A fitted model's guesses (not calculations).

## SiGe (001) with a NbNi3 overlayer
ML-r2SCAN with HSE06 band edges results
remark: this method failed a lab check
electron barrier: 0.65 eV

## orthorhombic YAu2Al [No. 62]
ML-r2SCAN meta-GGA results
bulk modulus: 109 GPa

## F-43m InP(110) on Fdd2 TiP2S6(110)
ML-r2SCAN+rVV10 with HSE06 band edges results
valence offset (film less substrate): 1.27 eV

## hexagonal Zr6Sc3Ta27C28 [No. 174], C and Sc on each other's sites, charge: 0
ML-r2SCAN meta-GGA results
energy to exchange two nearby atoms: 11.02 eV

## rhombohedral Cu3Mg2SbO6 [No. 167]
ML-r2SCAN meta-GGA results
mean lattice thermal conductivity with one isotope of each element at 300 K by the Boltzmann equation in r2SCAN: 17.2 W/(m K)

## trigonal Cs3N2F9 [No. 150]
ML-r2SCAN+rVV10 results
mean electron effective mass: 4.6 electron masses

## tetragonal AgNbO3 (silver metaniobate) [No. 99]
ML-HSE06 hybrid DFT results
estimated band gap: 2.63 eV

## monoclinic HTa3O8 [No. 14]
ML-r2SCAN meta-GGA results
shear modulus: 65 GPa

## Zn0.75Mg0.25Se/ZnSe on MgS0.6875Se0.3125(001)
ML-HSE06+SOC results
remark: this method failed a lab check
hole barrier from the first layer into the second: -0.25 eV

## orthorhombic CaGeO3 (calcium metagermanate) [No. 62], lanthanum atom occupying a calcium lattice site
an ML model of the study of a defect (r2SCAN, against HSE06's band edges, with one trapped carrier's self-interaction removed) results
remark: further charges may be stable
defect's formation energy in mid-gap, under the growth that favours it: -0.94 eV

## triclinic Ba23SnMo8O48 [No. 1]
ML-r2SCAN meta-GGA results
estimated band gap: 1.61 eV

## Y6Co2In [Immm], Co and In on each other's sites, charge: 0
ML-r2SCAN meta-GGA results
energy to exchange two nearby atoms: 1.06 eV